Surrogate-model predictions

w-AlN, nearest-neighbor pair of a Sb_Al substitution and substitutional B on the Al sublattice by estimated HSE06 (remark: shallow levels aren't counted) => transition level above valence band (+2/0) 3.43 eV
bcc W, Te on W moving with a neighbouring V_W by surrogate r2SCAN => hopping barrier for long-range diffusion 2.35 eV
α-Al2O3, nearest-neighbor pair of a Zn atom occupying an Al site and Te at an O site by estimated HSE06 (remark: shallow levels aren't counted) => transition level above valence band (+4/+3) 0.54 eV
rutile GeO2, Y on Ge's site next to interstitial C by ML-estimated HSE06 (remark: shallow levels aren't counted) => thermodynamic +3/+1 level above the valence band 1.9 eV